Compound & Symmetry & Case & Theory & Work function [eV] \\
\hline
Cu₄Al₅ & I4/mmm & (001) facet & ML-r²SCAN & 4.4 \\